Keep in mind that the ML-estimated elastic constant C12 of AgScS₂ is 48.9 GPa.

The accepted ML-estimated volume per atom of Cs₂HS₂NO₆ is 17.3 Å³.

Product: CuAl3F2Te2
ML-estimated linear thermal expansion coefficient: 17.5 ppm/K

Ti₂KYTe₆ shows an ML-estimated thermal conductivity k of around 0.58 W/(m K).

At room temperature the ML-estimated Debye temperature of P21 Ni(SiP)3 is approximately 563 K.

Moreover, Ti₂NiSi₃N₂O₈ has an ML-estimated band gap energy of 3.0 eV.

Specification: ML-estimated formation enthalpy of Ni₂FeAl₂Ce, -0.48 eV/atom

Bear in mind that ZnH₂Cl₂O has an ML-estimated formation enthalpy of -1.22 eV/atom.

Meanwhile, the ML-estimated lattice constant of FeCuCs₂C₆N₆ [#225] is 10.37 Å.

The tabulated ML-estimated band gap of Mn₀.₃Mg₀.₇BiO₄ is 0.21 electron-volts.